Surrogate-model predictions

formula & functional & remark & work of separation [J m⁻²] \\
\hline
MgO₂H₂(0001) (P3̄m1) covered by SrMg₂Sb₂(0001) (P3̄m1) & surrogate r²SCAN+rVV10 & - & 0.54 \\
Pt(111)/HfN(110) & surrogate r²SCAN+rVV10 & this method has passed no lab check, and failed one on pairs that react & 4.37 \\
Fm-3m Pt(111) on Pnnm PtGe2(110) & surrogate r²SCAN+rVV10 & - & 3.26 \\
Ba₂OTe(001) (P4/nmm) covered by PbF₂(111) (Fm3̄m) & surrogate r²SCAN+rVV10 & - & 0.45 \\
BaSrTi₂O₆(110) (I4mm) [perovskite (100)] covered by MgAs₄(100) (P4₁2₁2) & surrogate r²SCAN+rVV10 & - & 0.67 \\
Ta(110)/CoSi₂(111) & surrogate r²SCAN+rVV10 & this method has passed no lab check, and failed one on pairs that react & 4.37 \\
YB₆(111) (Pm3̄m) covered by AlB₂(0001) (P6/mmm) & surrogate r²SCAN+rVV10 & - & 3.06 \\
P43212 ZnP2(001) on Fm-3m SrO(100) & surrogate r²SCAN+rVV10 & - & 0.71 \\